Machine-learning estimates, not calculations

compound, functional, remark, work of separation (WoS) [J/m²]
Pm-3m FeNi3(100) on Cmcm TiSi2(001), estimated r²SCAN+rVV10, -, 4.51
AlB2(0001) (P6/mmm)/Nb2C(201) (Pnma) interface, estimated r²SCAN+rVV10, -, 4.32
Pm-3m Pd3Sn(100) on Fm-3m CdF2(111), estimated r²SCAN+rVV10, this method failed a lab check: work of separation, 0.75
Hf2S(10-12) (P6_3/mmc)/HgPo(110) (Fm-3m) interface, estimated r²SCAN+rVV10, -, 2.67
P6422 TaSi2(0001) on Fd-3m ZrMo2(111), estimated r²SCAN+rVV10, -, 5.05
Cmc21 Si2N2O(110) on Pnnm RuAs2(010), estimated r²SCAN+rVV10, -, 1.13
Ir2P(110) (Fm-3m)/TaN(10-10) (P-6m2) interface, estimated r²SCAN+rVV10, -, 2.35
Imm2 Cu2SnTe3(101) on Fm-3m YH2(111), estimated r²SCAN+rVV10, -, 1.16